formula & space group & system & functional & E$_{vac}$ − E$_{VBM}$ [eV] \\
\hline
SbMg$_{2}$AcO$_{6}$ & Cmcm & (1 1 0)-oriented surface, from the bulk band edges & ML-HSE06 & 6.36 \\